Estimated by a model fitted to DFT

We ran ML-estimated r2SCAN+rVV10 on a monoclinic molybdenum dioxide (010)/ditantalum nitride (11-2-1) stack and found that its work of separation W_sep is 3.06 J m⁻².
We ran ML-estimated r2SCAN+rVV10 on a calcium peroxide (001)/CaGe2O5 (10-1) stack and found that its work of separation W_sep is 0.9 J m⁻².
We ran ML-estimated r2SCAN+rVV10 on an InGaSb2 (001) [zincblende (100)]/tetracalcium trialuminate (100) stack and found that its work of separation W_sep is 0.81 J m⁻².
We ran ML-estimated r2SCAN+rVV10 on a beryllium (0001)/zinc gallate (100) stack (remark: this method failed a lab check: work of separation) and found that its work of separation W_sep is 2.68 J m⁻².
We ran ML-estimated r2SCAN+rVV10 on Fd-3m La2Sn2O7(100) on F-43m GaP(100) and found that its work of separation W_sep is 2.79 J m⁻².
When Pb(001) on Ta2Si(112) (CuAl2 structure) is calculated with ML-estimated r2SCAN+rVV10 (remark: this method has passed no lab check, and failed one on pairs that react), the work of separation W_sep is 1.79 J m⁻².
When a LaCd (110)/chromium monoboride (010) stack is calculated with ML-estimated r2SCAN+rVV10, the work of separation W_sep is 2.89 J m⁻².
We ran ML-estimated r2SCAN+rVV10 on Mo(110) on LiTaO3(11−20) (lithium niobate structure) (remark: this method failed a lab check: a work of adhesion's change between two substrates) and found that its work of separation W_sep is 2.1 J m⁻².
When P213 RhSi(110) on Fm-3m Li2Te(110) is calculated with ML-estimated r2SCAN+rVV10 (remark: this method failed a lab check: work of separation), the work of separation W_sep is 0.88 J m⁻².
We ran ML-estimated r2SCAN+rVV10 on Pm-3m YB6(110) on P4/mmm CuAu(110) and found that its work of separation W_sep is 2.47 J m⁻².
When a tungsten carbide (10-10)/osmium (0001) stack is calculated with ML-estimated r2SCAN+rVV10, the work of separation W_sep is 5.41 J m⁻².
When Fd-3m NdPt2(100) on I4/mmm Sr2TiO4(001) is calculated with ML-estimated r2SCAN+rVV10 (remark: this method failed a lab check: work of separation), the work of separation W_sep is 1.65 J m⁻².
When P6/mmm BaAg5(0001) on F-43m InP(110) is calculated with ML-estimated r2SCAN+rVV10 (remark: this method failed a lab check: work of separation), the work of separation W_sep is 1.26 J m⁻².
We ran ML-estimated r2SCAN+rVV10 on a hafnium dihydride (112)/tantalum phosphide (103) stack and found that its work of separation W_sep is 2.62 J m⁻².
When a chromium dioxide (100)/sodium (110) stack is calculated with ML-estimated r2SCAN+rVV10, the work of separation W_sep is 2.25 J m⁻².
We ran ML-estimated r2SCAN+rVV10 on a SrGa4 (112)/LaPd3 (110) stack and found that its work of separation W_sep is 2.64 J m⁻².
We ran ML-estimated r2SCAN+rVV10 on a neodymium monotelluride (100)/Ta2AlC (0001) stack and found that its work of separation W_sep is 2.2 J m⁻².
We ran ML-estimated r2SCAN+rVV10 on P4/nmm PrOCl(001) on P-4m2 HgCdTe2(001) [zincblende (100)] and found that its work of separation W_sep is 0.2 J m⁻².
We ran ML-estimated r2SCAN+rVV10 on Pm-3m VIr3(111) on P63/mmc Ti2AlN(0001) and found that its work of separation W_sep is 5.99 J m⁻².
When an yttrium monoselenide (100)/potassium niobate (100) stack is calculated with ML-estimated r2SCAN+rVV10 (remark: this method failed a lab check: work of separation), the work of separation W_sep is 0.63 J m⁻².
We ran ML-estimated r2SCAN+rVV10 on Pm-3m NdZn(111) on P63/mmc La(0001) and found that its work of separation W_sep is 2.07 J m⁻².
When a K2HgO2 (001)/NaInS2 (10-14) stack is calculated with ML-estimated r2SCAN+rVV10, the work of separation W_sep is 0.47 J m⁻².
When a barium orthovanadate (0001)/rhombohedral gallium oxide (0001) stack is calculated with ML-estimated r2SCAN+rVV10, the work of separation W_sep is 1.39 J m⁻².
We ran ML-estimated r2SCAN+rVV10 on Fd-3m PrMg2(111) on I4/mmm Ca4P2O(001) (remark: this method failed a lab check: work of separation) and found that its work of separation W_sep is 1.07 J m⁻².
When a Nb3Pt (110)/LaSb5O12 (10-14) stack is calculated with ML-estimated r2SCAN+rVV10 (remark: this method failed a lab check: work of separation), the work of separation W_sep is 4.31 J m⁻².
When a ditantalum silicide (112)/lithium (110) stack is calculated with ML-estimated r2SCAN+rVV10, the work of separation W_sep is 2.16 J m⁻².
We ran ML-estimated r2SCAN+rVV10 on the yttrium disilicate (110)/strontium (111) interface (remark: this method failed a lab check: a work of adhesion's change between two substrates) and found that its work of separation W_sep is 0.81 J m⁻².
When I41/amd YSi2(103) on I-42m Ag2ZnSnS4(001) is calculated with ML-estimated r2SCAN+rVV10 (remark: this method failed a lab check: work of separation), the work of separation W_sep is 0.88 J m⁻².
When a ScPt (110)/tungsten disulfide (0001) stack is calculated with ML-estimated r2SCAN+rVV10 (remark: this method failed a lab check: work of separation), the work of separation W_sep is 0.88 J m⁻².
When a nickel antimonide (10-11)/Ba2BiSbO6 (01-12) stack is calculated with ML-estimated r2SCAN+rVV10 (remark: this method failed a lab check: work of separation), the work of separation W_sep is 1.09 J m⁻².
We ran ML-estimated r2SCAN+rVV10 on P63mc CdSe(11-20) on P3121 GeO2(10-11) and found that its work of separation W_sep is 0.72 J m⁻².
When a nickel arsenide (10-11)/pentavanadium trisilicide (110) stack is calculated with ML-estimated r2SCAN+rVV10, the work of separation W_sep is 3.72 J m⁻².